Calculated results with some random noise added

| Crystal | Symmetry | System | Method | Remark | Result |
|---|---|---|---|---|---|
| 4H-SiC | P63mc | N_i-O_i pair | approximate HSE06 | N_i–O_i can rearrange into a lower defect; N_i can rearrange into a lower defect | E_B (neutral) 0.76 eV |
| bixbyite Y2O3 | - | single Si atom replacing Y and H at an interstitial site side by side | approximate HSE06 | Si_Y–H_i(-2) has rearranged away from the named sites | complex binding energy, Si_Y(-1) + H_i(-1) → Si_Y–H_i(-2) -0.2 eV |
| β-Ga2O3 | C2/m | Be-on-Ga substitution next to Ge on the Ga sublattice | approximate HSE06 | - | binding energy when E_F lies at the host's own trapped hole's level 0.07 eV |
| monoclinic ZrO2 | - | single C atom replacing O adjacent to one C atom in place of a host O atom | approximate HSE06 | a level of C_O–C_O may be missing | binding energy of the complex formed via C_O(-2) + C_O(-2) → C_O–C_O(-4) -0.39 eV |
| beta-Si3N4 | P63/m | C substituting for Si in the first coordination shell of a vacant Si site | approximate HSE06 | C_Si–v_Si can rearrange into a lower defect; v_Si can rearrange into a lower defect | binding energy of the neutral pair 2.54 eV |
| diamond | - | substitutional Ge on the C site as a nearest neighbour of O at a site normally held by C | approximate HSE06 | - | binding energy (positive if they attract) (Fermi level at the valence band's top) 1.9 eV |
| diamond cubic Si | Fd-3m | H interstitial paired with one N atom in an interstitial position at nearest-neighbour distance | approximate HSE06 | - | neutral-state association energy 2.99 eV |
| wurtzite AlN | - | single Y atom replacing Al immediately neighbouring substitutional Ge on the Al site | approximate HSE06 | the host may rearrange around Ge_Al–Y_Al(-1) | complex binding energy for total charge -1 0.44 eV |
| cubic In2O3 | - | first-neighbour pair formed by Al substituting for In and Ge at a site normally held by In | approximate HSE06 | - | Fermi-level-dependent binding energy at the conduction band's bottom 0.23 eV |
| ZrSiO4 | I41/amd | La atom occupying a Zr site next to an Y_Zr substitution | approximate HSE06 | a lower state of La_Zr–Y_Zr(+1) may be missing | binding energy (positive if they attract) (La_Zr(+1) + Y_Zr(0) → La_Zr–Y_Zr(+1)) -0.28 eV |
| Hf0.5Zr0.5O2 in hafnia's polar orthorhombic form, with Hf and Zr in alternate (001) planes | - | C on the O sublattice directly beside La on the Zr sublattice | approximate HSE06 | - | pair binding energy at total charge -1 0.81 eV |
| α-Al2O3 | R-3c | Zr substituting for Al beside substitutional C on the O sublattice | approximate HSE06 | - | fixed-charge binding energy (q = +3) -0.47 eV |
| monoclinic HfO2 | P21/c | single Ba atom replacing Hf paired with substitutional Ti on the Hf site at nearest-neighbour distance | approximate HSE06 | - | binding energy associated with Ba_Hf(-2) + Ti_Hf(0) → Ba_Hf–Ti_Hf(-2) 0.77 eV |
| α-quartz SiO2 | - | Mg_Si-Na_i complex | approximate HSE06 | - | complex binding energy with E_F at mid-gap 2.4 eV |
| wurtzite GaN | - | phosphorus atom occupying a nitrogen site next to a nitrogen interstitial | approximate HSE06 | - | complex binding energy for total charge -1 -0.02 eV |
| h-BN | P63/mmc | 1NN complex of a single Al atom replacing B with Si on the B sublattice | approximate HSE06 | - | binding energy (positive if they attract) (Fermi level at mid-gap) 0.55 eV |
| cubic GaAs | - | nearest-neighbor pair of a H atom at an interstitial site and a V_Ga vacancy | approximate HSE06 | v_Ga–H_i can rearrange into a lower defect; v_Ga can rearrange into a lower defect | defect-pair binding energy for v_Ga(-2) + H_i(+1) → v_Ga–H_i(-1) 1.9 eV |